Estimated by a model fitted to DFT

According to ML-predicted r2SCAN+rVV10, tetragonal strontium peroxide (001) grown on silica(001) (P4₁2₁2) has an interfacial work of separation of 1.64 J/m². At the ML-predicted r2SCAN+rVV10 level, monoclinic arsenic telluride (001) grown on cubic strontium manganite (100) shows an interfacial work of separation of 0.95 J/m². At the ML-predicted r2SCAN+rVV10 level, cubic FeCo(110) grown on cubic germanium(100) (remark: this method failed a lab check: work of separation) shows an interfacial work of separation of 2.8 J/m². According to ML-predicted r2SCAN+rVV10, cubic LaCd(110) grown on hexagonal SrPd₅(0001) has an interfacial work of separation of 3.73 J/m². According to ML-predicted r2SCAN+rVV10, hexagonal dihafnium sulfide (0001) grown on cubic zinc telluride (100) (remark: this method failed a lab check: work of separation) has an interfacial work of separation of 2.24 J/m². At the ML-predicted r2SCAN+rVV10 level, orthorhombic IrGe(011) grown on orthorhombic hafnium monosilicide (001) shows an interfacial work of separation of 2.72 J/m². According to ML-predicted r2SCAN+rVV10, cubic LaNi₂(110) grown on cubic rubidium hexachloroplatinate (110) (remark: this method failed a lab check: work of separation) has an interfacial work of separation of 2.74 J/m². At the ML-predicted r2SCAN+rVV10 level, P63/mmc Cr2AlC(0001) on P21/c MoO2(010) shows an interfacial work of separation of 3.62 J/m². At the ML-predicted r2SCAN+rVV10 level, Pm-3m NdZn(111) on C2/m Ga4GeO8(20-1) (remark: this method failed a lab check: work of separation) shows an interfacial work of separation of 1.5 J/m². According to ML-predicted r2SCAN+rVV10, I4/mmm SrGa4(112) on R-3m KLaO2(0001) (remark: this method failed a lab check: work of separation) has an interfacial work of separation of 0.35 J/m². According to ML-predicted r2SCAN+rVV10, cubic lanthanum bismuthide (100) grown on cubic rubidium hexachloroplatinate (100) (remark: this method failed a lab check: work of separation) has an interfacial work of separation of 0.35 J/m². According to ML-predicted r2SCAN+rVV10, hexagonal nickel nitride (101̄1) grown on hexagonal hafnium(101̄0) has an interfacial work of separation of 5.16 J/m². At the ML-predicted r2SCAN+rVV10 level, trigonal dititanium oxide (101̄0) grown on cubic cesium chloride (100) (remark: this method failed a lab check: work of separation) shows an interfacial work of separation of 0.93 J/m². According to ML-predicted r2SCAN+rVV10, tetragonal indium(110) grown on tetragonal lanthanum copper oxyselenide (100) (remark: this method failed a lab check: work of separation) has an interfacial work of separation of 0.68 J/m². According to ML-predicted r2SCAN+rVV10, tungsten(100) (Im3̄m) grown on hexagonal Nb₂AlC(0001) has an interfacial work of separation of 5.45 J/m². At the ML-predicted r2SCAN+rVV10 level, orthorhombic zirconium disilicide (001) grown on trigonal Hf₂N₂S(011̄1) (remark: this method failed a lab check: work of separation) shows an interfacial work of separation of 1.97 J/m². According to ML-predicted r2SCAN+rVV10, R-3 Ba2BiSbO6(10-11) on Pn-3m Cu2O(111) has an interfacial work of separation of 1.12 J/m². At the ML-predicted r2SCAN+rVV10 level, cubic palladium diantimonide (111) grown on hexagonal Mo₂GaC(0001) shows an interfacial work of separation of 3.22 J/m². According to ML-predicted r2SCAN+rVV10, tetragonal Ti₄O₅(001) grown on cubic barium zirconate (100) (remark: this method failed a lab check: work of separation) has an interfacial work of separation of 2.63 J/m². At the ML-predicted r2SCAN+rVV10 level, hexagonal manganese antimonide (101̄0) grown on orthorhombic Zr₃AlN(021) shows an interfacial work of separation of 2.33 J/m². According to ML-predicted r2SCAN+rVV10, Fm-3m Rh(111) on P63mc ZnS(0001)A [4H polytype] (remark: this method failed a lab check: work of separation) has an interfacial work of separation of 1.84 J/m². According to ML-predicted r2SCAN+rVV10, Fm-3m Cu(111) on R-3m TlBiS2(10-14) (remark: this method failed a lab check: work of separation) has an interfacial work of separation of 1.41 J/m². At the ML-predicted r2SCAN+rVV10 level, tetragonal dititanium nitride (111) grown on cubic palladium(110) shows an interfacial work of separation of 4.87 J/m². According to ML-predicted r2SCAN+rVV10, cubic ZrW₂(110) grown on cubic PrPt₂(100) has an interfacial work of separation of 4.44 J/m². According to ML-predicted r2SCAN+rVV10, cubic protactinium nitride (111) grown on hexagonal titanium(101̄1) has an interfacial work of separation of 3.46 J/m². According to ML-predicted r2SCAN+rVV10, orthorhombic SrCaSn(100) grown on rhombohedral gallium germanium telluride (0001) has an interfacial work of separation of 0.51 J/m². At the ML-predicted r2SCAN+rVV10 level, cubic scandium monoselenide (100) grown on tetragonal BST50(110) [perovskite (100)] (remark: this method failed a lab check: work of separation) shows an interfacial work of separation of 2.16 J/m². At the ML-predicted r2SCAN+rVV10 level, cubic ZrRh₃(100) grown on hexagonal Hf₅Al₃N(101̄0) shows an interfacial work of separation of 5.51 J/m². According to ML-predicted r2SCAN+rVV10, hexagonal osmium(0001) grown on hexagonal SrPd₅(0001) has an interfacial work of separation of 4.48 J/m². At the ML-predicted r2SCAN+rVV10 level, P-3m1 Ta2C(0001) on I41/a SrMoO4(101) (remark: this method failed a lab check: work of separation) shows an interfacial work of separation of 1.04 J/m². At the ML-predicted r2SCAN+rVV10 level, P6/mmm NbB2(11-20) on I4/mmm TiGa3(112) shows an interfacial work of separation of 3.32 J/m². According to ML-predicted r2SCAN+rVV10, Cmcm Zr3AlN(001) on C2/m Ti8Se3(20-1) has an interfacial work of separation of 3.51 J/m².